Output of a DFT surrogate for materials that may not exist

ML-r2SCAN+rVV10 run on Sr₁₀H₁₂N₂NiO₆S₂ (space group P-1) finished: energy of formation = -1.63 eV per atom
ML-r2SCAN+U run on YZnFe₂Ge₂O₉ (space group P2₁) (remark: without LO-TO splitting) finished: top optical phonon = 799 cm⁻¹
ML-DFT (r2SCAN) run on Ca₂La₂Ge₇Pd₁₀Rh₃ (space group P1) finished: estimated band gap = 0.00 eV
ML-DFT (r2SCAN) run on Hf₂MgFeAs₂ (space group I-43m) finished: plasma frequency = 1.13 eV
ML-DFT (r2SCAN) run on Hf₂ReC₃ (space group P-6m2), (11-20) facet finished: work function = 4.04 eV
ML-hybrid DFT (HSE06) run on M-type HoTaO₄, N(O) center (remark: further charges may be stable; 4f levels left out) finished: transition level above valence band (0/-1) = 1.92 eV
ML-r2SCAN+rVV10 with HSE06 band edges run on Y₃Al₅O₁₂ (100) (Ia-3d) contacted by Na (110) (Im-3m) (remark: this method failed a lab check) finished: electron barrier = 1.30 eV
ML-DFT (r2SCAN) run on HfSiO₄/crystalline HfTiN₂ interface (remark: a learned potential made the glass) finished: unrelaxed work of separation = 1.50 J/m²